{"formula": "Tm3Al13SbAu9O40", "sg": "P-4, No. 81", "xc": "ML-r2SCAN", "incompressibility [GPa]": 198}
{"formula": "Sr3Mg6GeAu6", "sg": "Pm-3m", "xc": "ML-r2SCAN", "incompressibility [GPa]": 58}